# Output of a DFT surrogate for materials that may not exist

ML-DFT (r2SCAN) run on Na4ZnIn3SbS9 (C2/c) finished: second-order elastic constant C33 = 86 GPa
ML-DFT (r2SCAN) run on La4ZnAg2 (C2/m) finished: second-order elastic constant C33 = 59 GPa